# Surrogate-model predictions

| Crystal | Space group | Functional | Remark | Maximum zone-center phonon frequency (no LO-TO splitting) [cm⁻¹] |
|---|---|---|---|---|
| Rb2AlBiSO6 | P-1 | ML-r2SCAN meta-GGA | without LO-TO splitting | 1103 |
| AsCdPSi | I212121 | ML-r2SCAN meta-GGA | without LO-TO splitting | 454 |
| AlBa3F8I2Li | Fmmm | ML-r2SCAN meta-GGA | without LO-TO splitting | 636 |
| LaNaSe2 | P21 | ML-r2SCAN meta-GGA | without LO-TO splitting | 189 |
| Mg13Se7S6 | Aea2 | ML-r²SCAN+rVV10 | without LO-TO splitting | 382 |
| Al2Ir3Ti2 | R-3m | ML-r2SCAN meta-GGA | without LO-TO splitting | 375 |
| O3Se | Pbcn | ML-HSE06 hybrid DFT | without LO-TO splitting | 1011 |
| KNa3In4P4 | P-1 | ML-r2SCAN meta-GGA | without LO-TO splitting | 296 |
| Bi2Br3O13Se2Tb5 | C2/m | ML-r2SCAN meta-GGA | without LO-TO splitting | 816 |
| Se3Si2 | P6122 | ML-r²SCAN+rVV10 | without LO-TO splitting | 526 |
| Mg2O6RhSb | R3 | ML-r²SCAN+U | without LO-TO splitting | 697 |
| Ca8Mn4N3O21Sc4 | R32 | ML-r²SCAN+U | without LO-TO splitting | 910 |